Estimated by a model fitted to DFT

- tetragonal CuAl₂(211) on cubic Laves phase HfMo₂(100): ML-predicted r2SCAN+rVV10 separation work 4.3 J/m2
- monoclinic ZnV₂O₆(001) on orthorhombic MgSiN₂(100): ML-predicted r2SCAN+rVV10 separation work 1.6 J/m2
- P63/mmc Mg(0001) on P63/mmc Ru(10-10): ML-predicted r2SCAN+rVV10 separation work 3.4 J/m2
- tetragonal BaMoO₄(001) on cubic HgF₂(100): ML-predicted r2SCAN+rVV10 separation work 1.2 J/m2
- Fe2P-type Pd₂Si(0001) on hexagonal Nb₃S₄(112̄0): ML-predicted r2SCAN+rVV10 separation work 1.3 J/m2
- film of Pb(111) on Ta₂C(011̄1): ML-predicted r2SCAN+rVV10 (remark: this method has passed no lab check, and failed one on pairs that react) ideal work of separation (W_sep) 1.8 J/m2
- Pnma NiGe(101) on P4/mmm CuAu(001): ML-predicted r2SCAN+rVV10 separation work 3.1 J/m2
- monoclinic Ni₃Sn₄(201̄) on tetragonal TaMoN(001): ML-predicted r2SCAN+rVV10 separation work 1.5 J/m2
- P42/mnm MnF2(100) on P-4m2 AlInAs2(100) [zincblende (110)]: ML-predicted r2SCAN+rVV10 separation work 1 J/m2
- CuPd(110) on TaN-ended Ta2N(10−11) (ε-Fe2N structure): ML-predicted r2SCAN+rVV10 (remark: this method has passed no lab check, and failed one on pairs that react) ideal work of separation (W_sep) 3.2 J/m2
- cubic LaSn₃(100) on orthorhombic IrSi(101): ML-predicted r2SCAN+rVV10 separation work 2.3 J/m2
- hexagonal NdGa₂(101̄2) on tetragonal NaMgAs(001): ML-predicted r2SCAN+rVV10 (remark: this method failed a lab check: work of separation) separation work 1 J/m2
- enargite-type Cu₃PSe₄(010) on hexagonal PrBr₃(101̄0): ML-predicted r2SCAN+rVV10 separation work 0.2 J/m2
- hexagonal Hf(101̄0) on calcium ferrite-type SrIn₂O₄(101): ML-predicted r2SCAN+rVV10 (remark: this method failed a lab check: work of separation) separation work 3.6 J/m2
- cubic AcH₂(111) on cubic PbSe(111): ML-predicted r2SCAN+rVV10 (remark: this method failed a lab check: work of separation) separation work 0.8 J/m2
- P63/mmc C(0001) on Pnma TiSi(210): ML-predicted r2SCAN+rVV10 separation work 0.3 J/m2
- tetragonal TiGa₃(112) on trigonal Sb₂Te(0001): ML-predicted r2SCAN+rVV10 separation work 0.9 J/m2
- I4/mcm Ta5Si3(101) on Fm-3m Rb2Se(111): ML-predicted r2SCAN+rVV10 (remark: this method failed a lab check: work of separation) separation work 0.8 J/m2
- tetragonal Ti₂N(110) on anti-ThCr2Si2-type Gd₂BiO₂(101): ML-predicted r2SCAN+rVV10 separation work 3.1 J/m2
- film of CoAl(110) on YF₃(001): ML-predicted r2SCAN+rVV10 (remark: this method failed a lab check: a work of adhesion's change between two substrates) ideal work of separation (W_sep) 0.7 J/m2
- tetragonal AlGaAs₂(001) [zincblende (100)] on cubic PbTiO₃(100): ML-predicted r2SCAN+rVV10 separation work 1.3 J/m2
- P42/mnm TaO2(110) on P-3m1 La2O3(0001): ML-predicted r2SCAN+rVV10 (remark: this method failed a lab check: work of separation) separation work 2 J/m2
- Pm-3m TiRu(100) on P42/mnm MgSb2O6(001): ML-predicted r2SCAN+rVV10 (remark: this method failed a lab check: work of separation) separation work 5.4 J/m2
- triclinic HfZrO₄(001) [baddeleyite (001)] on tetragonal SnO(001): ML-predicted r2SCAN+rVV10 separation work 0.8 J/m2
- 1T-PtTe₂(0001) on rhombohedral AgScO₂(0001): ML-predicted r2SCAN+rVV10 (remark: this method failed a lab check: work of separation) separation work 1.1 J/m2
- hexagonal Y₅Ge₃(0001) on rhombohedral Bi₂Se₃(0001): ML-predicted r2SCAN+rVV10 (remark: this method failed a lab check: work of separation) separation work 2.5 J/m2
- orthorhombic LaScO₃(001) on tetragonal CuInS₂(110): ML-predicted r2SCAN+rVV10 separation work 1.1 J/m2
- cubic Li₂Te(111) on hexagonal MoSe₂(0001): ML-predicted r2SCAN+rVV10 separation work 0.3 J/m2
- hexagonal Hf(101̄0) on cubic Sr₃SnO(100): ML-predicted r2SCAN+rVV10 separation work 2.2 J/m2
- CaF2-type NiSi₂(111) on cubic ScAl₃(111): ML-predicted r2SCAN+rVV10 separation work 2.1 J/m2
- tetragonal GeO₂(110) on rhombohedral MgCN₂(011̄2): ML-predicted r2SCAN+rVV10 separation work 0.7 J/m2
- I4/mcm Ni2B(101) on Pnma YScO3(100): ML-predicted r2SCAN+rVV10 (remark: this method failed a lab check: work of separation) separation work 1.8 J/m2